ML-r2SCAN+rVV10 predicts that orthorhombic Mg₃CdSe₄ [Pmn2₁, No. 31] has a mean electron mass of 0.211 electron masses. ML-r2SCAN+rVV10 with HSE06 band edges predicts that the Pt(001)/fluorite-type CaF₂(110) interface has an electron barrier of 5.38 eV. ML-HSE06 predicts that rhombohedral CrV₆Sb₃O₂₄ [R3, No. 146] has an electronic permittivity of 3.59. ML-r2SCAN+U and HSE06 predicts that monoclinic Fe₃B₇O₁₄ [Cc, No. 9] has a static permittivity of 7.7.